ML estimates (not simulated directly):

We ran ML-r2SCAN+rVV10 on BiCaSe₂F (Fmm2, #42) and found that its atomisation energy per atom is 4.08 eV atom⁻¹. When Al₂AuAgSe₄ (I4̄2m, #121) is calculated with ML-hybrid DFT (HSE06), the predicted minimum direct band gap with spin-orbit coupling is 1.32 eV. We ran ML-DFT (r2SCAN) on Ga₅Sm (P6/mmm, #191) and found that its solar absorptance α_s (opaque) is 25.1 %. We ran ML-DFT (r2SCAN) on Pd₃WV₆O₂₄ (R3, #146) (300 K) and found that its frequency below which phonons contribute 50% of κ_L is 44.1 cm-1. When Al₂Cd₃TeS₅ (R3, #146) is calculated with ML-r2SCAN + spin-orbit coupling, the bandgap (r2SCAN, SOC included) is 2.16 eV. When Cr(110) on WSi2(101) (molybdenum disilicide structure) is calculated with ML-r2SCAN+rVV10 (remark: this method failed a lab check), the wetting angle is 70 deg. We ran ML-r2SCAN+rVV10 on Fm-3m GdSb(100) on Pm-3m RuAl(110) and found that its work function difference (GdSb minus RuAl) is -0.79 eV. We ran ML-DFT (r2SCAN) on Pb₄Pd₃In₉Y₂Ca₆ (Pmm2, #25) and found that its −ε_1/ε_2 at 633 nm is 0.25. When Ba₂TeS (P6₃/mmc, #194) is calculated with ML-r2SCAN + spin-orbit coupling, the conduction-band spin-splitting coefficient α is 0.0000 eV Å. When TaCrLa₂O₇ (Imma, #74) is calculated with ML-r2SCAN+U, the Pugh's ratio B/G is 1.87. We ran ML-r2SCAN+rVV10 on amorphous TeO₂–In₂O₃ (94.7 mol% TeO₂, 5.3 mol% In₂O₃) (remark: a learned potential made the glass) and found that its mean bond length ⟨d⟩ is 1.997 Å. When V_Ce⁰ in CeSbO (P2₁/m, #11) is calculated with ML-DFT (r2SCAN), the vacancy-induced Δμ_tot is -0.824 μB. When AlMnNd₃Se₇ (P6₃, #173) is calculated with ML-r2SCAN shifted to the HSE06 gap, the refractive index at 589 nm is 2.90. When Mn₂Mg₂SF₆ (Fd3̄m, #227) is calculated with ML-hybrid DFT (HSE06), the birefringence is 0.001. When RbNaS2O7 (P-1) (at 300 K) is calculated with ML-DFT (r2SCAN), the frequency below which phonons contribute 50% of κ_L is 41.7 cm-1. When Sc₆CO₂K₃ (C2/m, #12) is calculated with ML-DFT (r2SCAN), the minimum plasma frequency is 0.83 eV. When C_Sb in RbSbS₂ (P1̄, #2) (at the defect's most favorable μ limit) is calculated with ML-r2SCAN+rVV10 with HSE06 band edges (remark: further charges may be stable), the E_f(q = 0, E_F = E_VBM) is 2.79 eV. We ran ML-DFT (r2SCAN) on YbGdSb₂O₈ (I4̄m2, #119) and found that its atomisation energy per atom is 5.23 eV atom⁻¹. When Bi₂Ni₄Zr₃Sb₂ (I4̄2m, #121) is calculated with ML-DFT (r2SCAN), the average longitudinal optical (LO) phonon energy is 29.0 meV. When Ir₂Pd (C2/m, #12) is calculated with ML-DFT (r2SCAN), the total density of states (TDOS) at E_F is 1.13 per eV per atom. When BaSb₂O₄ (C2/m, #12) is calculated with ML-r2SCAN+rVV10 shifted to the HSE06 gap, the V-number is 21.7. We ran ML-DFT (r2SCAN) on TlTi₅ (Cmcm, #63) and found that its θ_D is 327 K. When La3In5O12 (Ia-3d) is calculated with ML-DFT (r2SCAN), the hole DOS effective mass is 9.3 m_0. We ran ML-DFT (r2SCAN) on Cr₂SrP₂ (I4/mmm, #139) and found that its interband part of Im ε(ω) at a photon energy of 2 eV is 8.4.